non-crystalline hafnium aluminum yttrium titanium oxide (Al/(Hf+Al+Y+Ti) = 0.27, Y/(Hf+Al+Y+Ti) = 0.26, Ti/(Hf+Al+Y+Ti) = 0.15) by ML-r2SCAN+rVV10 (remark: a learned potential made the glass) -> density ρ 6.11 g cm⁻³
MnNiP [P-62m] by ML-r2SCAN meta-GGA -> free-carrier plasma frequency 2.06 eV
Pnnm RuSb2(010) on Pnma SrCO3(001) by ML-r2SCAN+rVV10 (remark: this method failed a lab check) -> W_sep 0.29 J/m2
Fe4B6O15 [R3] by ML-r2SCAN, quasi-harmonic to first order -> direction-averaged linear expansion coefficient α_L(300 K) computed with the r2SCAN functional 4.4 ppm/°C
Sr2Nb2O7 [P-1], (10-1) surface by an ML model of the study of adsorption in HSE06+D4 (starting from r2SCAN's structures) -> H adsorption energy (HSE06+D4) 1.03 eV
Pb(111) on Mg2SiO4(100) (olivine structure) by ML-r2SCAN+rVV10 (remark: this method failed a lab check) -> W_sep 0.55 J/m2
Ba2CuTaTe5 [P2_1/c] by ML-r2SCAN meta-GGA -> isotropic average of the lattice thermal conductivity tensor at room temperature without isotopic disorder (phonon Boltzmann equation, r2SCAN meta-GGA) 0.56 W/(m·K)
Y3Au3Ga8(0 0 1) slab [C2/m] by ML-r2SCAN meta-GGA -> specific surface energy 1.01 J/m2